1. LiSr2GaO4 in I4/mmm: ML-r2SCAN+rVV10 lower limit of lattice thermal conductivity 1.33 W/m·K
2. Ba1 Cu1 Si2 in Pmmn: ML-r2SCAN (remark: probably metallic, and in good metals electrons carry most of the heat) lower limit of lattice thermal conductivity 0.704 W/m·K
3. SrYAl in Imma: ML-r2SCAN (remark: probably metallic, and in good metals electrons carry most of the heat) lower limit of lattice thermal conductivity 0.536 W/m·K
4. Bi1 K2 S6 Te1 U1 in Cc: ML-r2SCAN lower limit of lattice thermal conductivity 0.388 W/m·K
5. BaCaO2 in I41/amd: ML-r2SCAN lower limit of lattice thermal conductivity 0.95 W/m·K
6. Na1 Th2 in I4/mcm: ML-r2SCAN (remark: probably metallic, and in good metals electrons carry most of the heat) lower limit of lattice thermal conductivity 0.322 W/m·K
7. Ca3 O10 Zn1 in P$\bar{1}$: ML-r2SCAN+U+rVV10 lower limit of lattice thermal conductivity 1.29 W/m·K
8. Cl3 Fr1 Ni1 in P6$_3$/mmc: ML-r2SCAN+U lower limit of lattice thermal conductivity 0.365 W/m·K
9. Ba1 Mn5 Ti4 in P4/mmm: ML-r2SCAN (remark: probably metallic, and in good metals electrons carry most of the heat) lower limit of lattice thermal conductivity 0.769 W/m·K
10. P9 Sc2 Ti1 in P4/mmm: ML-r2SCAN (remark: probably metallic, and in good metals electrons carry most of the heat) lower limit of lattice thermal conductivity 1.29 W/m·K
11. S16 Se7 Sr8 Te1 in Pnma: ML-r2SCAN+rVV10 lower limit of lattice thermal conductivity 0.580 W/m·K
12. Cu3 In12 Rh6 Sr4 in P2$_1$2$_1$2: ML-r2SCAN (remark: probably metallic, and in good metals electrons carry most of the heat) lower limit of lattice thermal conductivity 0.588 W/m·K